Output of a DFT surrogate for known or invented materials (not first-principles results)

We ran ML-r2SCAN+rVV10 with HSE06 band edges on the alumina (01−12) (corundum type)/scandium (0001) interface and found that its Schottky barrier height for electrons is 3.03 eV.
When MnCrSb2O8 [Cmmm] is calculated with ML-r2SCAN+U, the ΔHf is -1.88 eV/atom.
We ran ML-r2SCAN+rVV10 on the C49-type hafnium disilicide (111)/antimony (0001) interface (remark: this method failed a lab check) and found that its work of separation is 0.72 J m-2.
When PdPtS4 [P2_1/c] is calculated with ML-r2SCAN+rVV10, the estimated bandgap is 0.31 eV.
We ran ML-r2SCAN+rVV10 with HSE06 band edges on a S-on-Sb antisite in Sb2S3 [P-1] (remark: further charges may be stable) and found that its E(-/0) - E_VBM is 0.97 eV.
We ran ML-HSE06 with spin–orbit coupling on In0.3125Al0.5Ga0.1875As/GaAs0.3125Sb0.6875 on InP(001) (remark: this method failed a lab check) and found that its VBM of the first layer relative to the second layer is -0.80 eV.
When SrPt4Sn [F-43m] is calculated with ML-DFT-r2SCAN, the estimated bandgap is 0.00 eV.
We ran ML-r2SCAN+rVV10 with HSE06 band edges on Ce(001) on CaWO4(001) (scheelite structure) and found that its Schottky barrier height for electrons is 0.83 eV.
We ran ML-DFT-r2SCAN on Ge3WN4 [P-3m1] and found that its shear modulus is 47.1 GPa.
We ran ML-r2SCAN, quasi-harmonic to first order on Ba4Ag3Ir3O16 [Pbcn] and found that its αV/3 at room temperature (r2SCAN) is 11.7 ppm/K.
We ran ML-r2SCAN+rVV10 on bilayer YCBr (remark: this method failed a lab check) and found that its work of separation is 0.226 J m-2.
When the copper (110)/monolayer molybdenum disulfide contact is calculated with ML-r2SCAN+rVV10 with HSE06 band edges (remark: this method failed a lab check), the Schottky barrier height for electrons is 0.49 eV.
When interstitial Sb in Ga4Sb3P [P-43m] is calculated with ML-r2SCAN with HSE06 band edges (remark: further charges may be stable), the E(-/0) - E_VBM is 0.47 eV.
When ZnNi3Ge3PdI16 [Ibam] is calculated with ML-DFT-HSE06, the estimated bandgap is 1.67 eV.
We ran ML-DFT-r2SCAN on W2Rh9Pt [P4/mmm] and found that its bare plasma frequency ωpl is 4.88 eV.
When LiTaS3 [P2/c] is calculated with ML-DFT-r2SCAN, the electron band mass is 1.02 mₑ.